Within ML-r2SCAN, YGaMoO6 (Pc) is found to have an estimated derivative of the band gap with respect to ln V of -0.64 eV.
Within ML-r2SCAN+rVV10, Rb2CdGe2C6 (P21/c) is found to have an estimated derivative of the band gap with respect to ln V of -0.16 eV.
Within ML-r2SCAN+rVV10, LaAsSe$_{4}$ (P$\bar{1}$) is found to have an estimated derivative of the band gap with respect to ln V of 3.33 eV.
Within ML-r2SCAN+rVV10, HgInAlO4 (I-4) is found to have an estimated derivative of the band gap with respect to ln V of -0.85 eV.
Sr$_{2}$ZrTe$_{4}$ (Pbam) was studied in ML-r2SCAN+rVV10, where its estimated derivative of the band gap with respect to ln V equals 2.54 eV.
Within ML-r2SCAN+U, SrNi$_{3}$Mn$_{4}$O$_{12}$ (Im$\bar{3}$) is found to have an estimated derivative of the band gap with respect to ln V of -3.01 eV.
Within ML-r2SCAN+U+rVV10, Zn$_{2}$MoF$_{8}$ (P$\bar{1}$) is found to have an estimated derivative of the band gap with respect to ln V of 0.54 eV.
MoS3 (Pbcm) was studied in ML-r2SCAN, where its estimated derivative of the band gap with respect to ln V equals 2.18 eV.
Tm2YAsO6 (P21/m) was studied in ML-r2SCAN+U (remark: 4f levels left out), where its estimated derivative of the band gap with respect to ln V equals 0.62 eV.
Within ML-r2SCAN+U, NdAlO$_{3}$ (Pnma) (remark: 4f levels left out) is found to have an estimated derivative of the band gap with respect to ln V of 0.36 eV.
Cr$_{6}$AgGeO$_{16}$ (P1) was studied in ML-r2SCAN+U, where its estimated derivative of the band gap with respect to ln V equals 0.55 eV.
CuC3H6S3F (P-1) was studied in ML-r2SCAN+rVV10, where its estimated derivative of the band gap with respect to ln V equals 0.53 eV.
Ge$_{12}$H$_{12}$CoBr$_{2}$O$_{6}$V$_{2}$ (P$\bar{1}$) was studied in ML-r2SCAN+rVV10, where its estimated derivative of the band gap with respect to ln V equals 0.60 eV.
Within ML-r2SCAN, MgZnScAlS$_{5}$ (Pm) is found to have an estimated derivative of the band gap with respect to ln V of 1.00 eV.
AgIn$_{3}$Se$_{5}$ (Cm) was studied in ML-r2SCAN+rVV10, where its estimated derivative of the band gap with respect to ln V equals -0.99 eV.
Within ML-r2SCAN, Na$_{4}$OCl$_{2}$ (I4/mmm) is found to have an estimated derivative of the band gap with respect to ln V of -2.70 eV.